B-O-N glass (N/(N+O) = 0.1) by ML-r²SCAN with HSE06's shift (remark: a learned potential made the glass; this method failed a lab check) → estimated Tauc band gap 6.45 eV
amorphous Ta54Pb27Ge19 oxide by ML-r²SCAN with HSE06's shift (remark: a learned potential made the glass; this method failed a lab check) → estimated Tauc band gap 4.38 eV
Al-Si-Y-O-N glass (cation ratio Al:Si:Y = 72:23:5, N/(N+O) = 0.31) by ML-r²SCAN with HSE06's shift (remark: a learned potential made the glass; this method failed a lab check) → estimated Tauc band gap 4.96 eV
La0.55Al0.39Zr0.06Ox glass by ML-r²SCAN with HSE06's shift (remark: a learned potential made the glass; this method failed a lab check) → estimated Tauc band gap 5.48 eV
Zr-Te-O-N glass (cation ratio Zr:Te = 71:29, N/(N+O) = 0.28) by ML-r²SCAN with HSE06's shift (remark: a learned potential made the glass; this method failed a lab check) → estimated Tauc band gap 3.10 eV
amorphous Sn38Si30Cu18In14 oxide by ML-r²SCAN with HSE06's shift (remark: a learned potential made the glass; this method failed a lab check) → estimated Tauc band gap 3.08 eV
Ge–Te–S glass (35 at.% Ge, 48 at.% Te and 17 at.% S) by ML-r²SCAN with HSE06's shift (remark: a learned potential made the glass; this method failed a lab check) → estimated Tauc band gap 0.63 eV
amorphous La57Hf34Pb9 oxide by ML-r²SCAN with HSE06's shift (remark: a learned potential made the glass; this method failed a lab check) → estimated Tauc band gap 4.10 eV
arsenic-tellurium-selenium glass (50 at.% As, 10 at.% Te and 40 at.% Se) by ML-r²SCAN with HSE06's shift (remark: a learned potential made the glass; this method failed a lab check) → estimated Tauc band gap 1.21 eV
Si–As–Se glass (19 at.% Si, 43 at.% As and 38 at.% Se) by ML-r²SCAN with HSE06's shift (remark: a learned potential made the glass; this method failed a lab check) → estimated Tauc band gap 1.61 eV
amorphous W67Zr33 oxide by ML-r²SCAN with HSE06's shift (remark: a learned potential made the glass; this method failed a lab check) → estimated Tauc band gap 4.16 eV
W–Zn–Sb glass (43 at.% W, 39 at.% Zn and 18 at.% Sb) by ML-r²SCAN with HSE06's shift (remark: a learned potential made the glass; this method failed a lab check) → estimated Tauc band gap 2.20 eV